Estimates for ideal, clean interfaces

Crystal	Theory	Remark	Interface separation energy [J/m²]
Ir$_{3}$Si$_{4}$ (100)/Y$_{2}$BiO$_{2}$ (001)	ML-predicted r2SCAN+rVV10	-	2.96
IrO$_{2}$ (110)/PbSe (111)	ML-predicted r2SCAN+rVV10	this method failed a lab check: work of separation	0.97